Machine-learning estimates, not calculations

Compound  Functional  Remark  Result
P42/mnm MoO2(100) on P63/mmc BaAgSb(0001)  ML-predicted r2SCAN+rVV10  this method failed a lab check: work of separation  work of interfacial separation 0.9 J/m^2
Cmcm CrB(111) on I4/mmm TaNi2(001)  ML-predicted r2SCAN+rVV10  -  work of interfacial separation 4.73 J/m^2
cubic RuS₂ (100)/δ-UO₃ (100) stack  ML-predicted r2SCAN+rVV10  -  work of interfacial separation 1.01 J/m^2
tetragonal VNi₃ (001)/columbite MgNb₂O₆ (010) stack  ML-predicted r2SCAN+rVV10  this method failed a lab check: work of separation  work of interfacial separation 2.67 J/m^2
hexagonal LaZn₅ (101̄0)/cubic NaCl (100) stack  ML-predicted r2SCAN+rVV10  this method failed a lab check: work of separation  work of interfacial separation 0.45 J/m^2
tetragonal Zr₅Te₄ (100)/cubic BaF₂ (111) stack  ML-predicted r2SCAN+rVV10  this method failed a lab check: work of separation  work of interfacial separation 0.5 J/m^2
rock-salt InTe (110)/cubic VN (100) stack  ML-predicted r2SCAN+rVV10  -  work of interfacial separation 0.79 J/m^2
cubic TiIr₃ (110)/4H-CdBr₂ (0001) stack  ML-predicted r2SCAN+rVV10  this method failed a lab check: work of separation  work of interfacial separation 0.55 J/m^2
P4/nmm CaHI(001) on Pm-3m CsPbCl3(100)  ML-predicted r2SCAN+rVV10  -  work of interfacial separation 0.25 J/m^2
cubic HfRu (110)/orthorhombic Cu₃Ge (100) stack  ML-predicted r2SCAN+rVV10  -  work of interfacial separation 3.56 J/m^2
Pm-3m MgAg(111) on P63/mmc Ru(10-11)  ML-predicted r2SCAN+rVV10  -  work of interfacial separation 3.05 J/m^2
rhombohedral HgIn (112̄0)/monoclinic V₂O₅ (001) stack  ML-predicted r2SCAN+rVV10  this method failed a lab check: work of separation  work of interfacial separation 0.97 J/m^2
cubic NdSe (100)/cubic ZnSe (100) stack  ML-predicted r2SCAN+rVV10  this method failed a lab check: work of separation  work of interfacial separation 0.94 J/m^2
cubic SrTiO₃ (100)/tetragonal BaMoO₄ (112) stack  ML-predicted r2SCAN+rVV10  -  work of interfacial separation 0.83 J/m^2
tetragonal TiGa₃ (112)/cubic NaF (100) stack  ML-predicted r2SCAN+rVV10  this method failed a lab check: work of separation  work of interfacial separation 0.38 J/m^2
tetragonal TaMoN (001)/PbFCl-type CaHBr (001) stack  ML-predicted r2SCAN+rVV10  this method failed a lab check: work of separation  work of interfacial separation 0.4 J/m^2
cubic Co₂MnGa (100)/tetragonal PrOCl (001) stack  ML-predicted r2SCAN+rVV10  this method failed a lab check: work of separation  work of interfacial separation 0.93 J/m^2
Fm-3m AcH2(111) on Cmcm HfSi2(001)  ML-predicted r2SCAN+rVV10  -  work of interfacial separation 1.58 J/m^2
perovskite Ti₃AlC (110)/cubic PbSe (100) stack  ML-predicted r2SCAN+rVV10  this method failed a lab check: work of separation  work of interfacial separation 2.85 J/m^2
Cu3Au(111) on Ca-ended CaSnO3(010) (orthorhombic perovskite structure)  ML-predicted r2SCAN+rVV10  this method failed a lab check: a work of adhesion's change between two substrates  work of separation (WoS) 0.96 J/m^2
cubic PrB₆ (111)/hexagonal Zr (0001) stack  ML-predicted r2SCAN+rVV10  -  work of interfacial separation 3.44 J/m^2
hexagonal Mo₂GaC (0001)/C15 HfMo₂ (110) stack  ML-predicted r2SCAN+rVV10  -  work of interfacial separation 5.12 J/m^2
bcc W (110)/rhombohedral InF₃ (101̄4) stack  ML-predicted r2SCAN+rVV10  this method failed a lab check: work of separation  work of interfacial separation 2.04 J/m^2
cubic LaH₂ (111)/hexagonal C (0001) stack  ML-predicted r2SCAN+rVV10  -  work of interfacial separation 0.61 J/m^2